# Output of a DFT surrogate for materials that may not exist (not simulated directly)

ScAl2Fe4Sn6 (space group No. 65) by ML-r2SCAN => bulk modulus B_0 91 GPa
Mn2InCoNi3As2 (space group No. 38) by ML-PBEsol => bulk modulus B_0 156 GPa
Cs2PtPo2 (space group No. 71) by ML-r2SCAN+rVV10 => bulk modulus B_0 23.6 GPa
Sr2MgBiSb (space group No. 36) by ML-r2SCAN+rVV10 => bulk modulus B_0 33.8 GPa
Pd3Ge4 (space group No. 12) by ML-r2SCAN => bulk modulus B_0 119 GPa
Na3NdBi2 (space group No. 164) by ML-r2SCAN => bulk modulus B_0 31.7 GPa
WMoO6 (space group No. 143) by ML-r2SCAN+U => bulk modulus B_0 44.0 GPa
LaMn2ZnGa8Ru8 (space group No. 123) by ML-r2SCAN => bulk modulus B_0 165 GPa
C5Ir (space group C2/m) by ML-r2SCAN => bulk modulus B_0 236 GPa
YNi3(OH)6Cl3 (space group No. 4) by ML-r2SCAN => bulk modulus B_0 58 GPa
Mg3Ga3Ge2NbO14 (space group No. 150) by ML-PBEsol => bulk modulus B_0 119 GPa
AuSe (space group No. 14) by ML-r2SCAN+D4 => bulk modulus B_0 32.2 GPa
Cu2V2Te3 (space group No. 194) by ML-r2SCAN => bulk modulus B_0 69 GPa
In2Re6N3O9 (space group I4mm) by ML-r2SCAN => bulk modulus B_0 194 GPa
RaBiGaO4 (space group No. 74) by ML-r2SCAN+U => bulk modulus B_0 87 GPa
Ca2Eu2In2N (space group No. 141) by ML-r2SCAN => bulk modulus B_0 46.4 GPa
C4H5CdClN2O3 (space group No. 14) by ML-r2SCAN+rVV10 => bulk modulus B_0 24.5 GPa
Ba5CdIn3P5 (space group R3c) by ML-r2SCAN+rVV10 => bulk modulus B_0 40.2 GPa
Te2Mo2P11Pt8 (space group No. 5) by ML-r2SCAN => bulk modulus B_0 156 GPa
LaCu4Ti2TaO12 (space group No. 2) by ML-r2SCAN+U => bulk modulus B_0 190 GPa
Cu2Mg7Ti9N18 (space group C2/m) by ML-r2SCAN => bulk modulus B_0 212 GPa
CaPd3CuB (space group No. 191) by ML-r2SCAN => bulk modulus B_0 132 GPa
ScC7 (space group No. 12) by ML-r2SCAN => bulk modulus B_0 152 GPa
Ta4Ti2Nb5Re3Ni (space group No. 6) by ML-r2SCAN => bulk modulus B_0 215 GPa